Task: estimate the ML-DFT (r2SCAN) result for a CaFe2O4-type strontium samarium oxide(010) slab.
Answer: r²SCAN adsorption energy of H 0.27 eV